Output of a DFT surrogate for real and hypothetical materials (not first-principles results).

Zr3In on GaAs(001) / ML-r2SCAN with HSE06 band edges (remark: this method failed a lab check) / electron barrier 0.42 eV
Ir2Si/InGaP2 (110) interface / ML-r2SCAN with HSE06 band edges (remark: this method failed a lab check) / electron barrier 0.78 eV
VH2/β-Ga2O3 (100) interface / ML-r2SCAN with HSE06 band edges (remark: this method failed a lab check) / electron barrier 0.32 eV
Sc3RuC4/diamond (001) interface / ML-r2SCAN with HSE06 band edges (remark: this method failed a lab check) / electron barrier 4.05 eV
ErGa2/ZnO (0001) interface / ML-r2SCAN with HSE06 band edges (remark: this method failed a lab check; 4f levels left out) / electron barrier -0.84 eV
BaSi/ZnO (000-1) interface / ML-r2SCAN with HSE06 band edges (remark: this method failed a lab check) / electron barrier 0.03 eV
YRh2/Si (001) interface, with segregated Y / ML-r2SCAN with HSE06 band edges (remark: this method failed a lab check) / electron barrier 0.43 eV
YSe on ZnO(10-10) / ML-r2SCAN with HSE06 band edges (remark: this method failed a lab check) / electron barrier -0.07 eV
Ta2AlC/β-Ga2O3 (100) interface / ML-r2SCAN with HSE06 band edges (remark: this method failed a lab check) / electron barrier 0.10 eV
Ni2In3/F-terminated diamond (111) interface / ML-r2SCAN with HSE06 band edges (remark: this method failed a lab check) / electron barrier 0.69 eV
RhIn/GaN (10-10) interface / ML-r2SCAN with HSE06 band edges (remark: this method failed a lab check) / electron barrier 1.43 eV
TaNi2Ga/AlGaSb2 (001) interface / ML-r2SCAN with HSE06 band edges (remark: this method failed a lab check) / electron barrier 0.47 eV